Crystal, Symmetry, Method, Remark, Result
Al6TeO12, R-3, ML-DFT-r2SCAN, -, E_form -2.82 eV/atom
Al0.875Ga0.125As/Ge on Si0.25Ge0.75(001), -, ML-HSE06+SOC, this method failed a lab check, conduction band lineup (second layer measured from the first layer) 0.02 eV